# Surrogate-model predictions for materials that may not exist (not first-principles results)

- rhombohedral InBi$_2$YO$_6$ (R3, No. 146): ML-r2SCAN high-frequency relative permittivity 5.20
- KMgBrCl4 (Pnma): ML-HSEsol high-frequency relative permittivity 2.79
- tetragonal CuTl$_4$I$_5$ (P4/n, No. 85): ML-r2SCAN r2SCAN electronic dielectric constant 6.08
- Fr3La2Cl9 (P-3m1): ML-HSE06, on the structure from r2SCAN+rVV10 high-frequency dielectric constant (HSE06) 2.79
- Ga12Ge4K3RbSb8 (P1, #1): ML-r2SCAN r2SCAN electronic dielectric constant 16.2
- monoclinic aluminum niobate (P2/c, No. 13): ML-r2SCAN r2SCAN electronic dielectric constant 4.68
- ZnCo2F6 (P42/mnm): ML-HSE06 high-frequency relative permittivity 2.35
- GaAl3P4 (P-43m): ML-r2SCAN high-frequency relative permittivity 7.90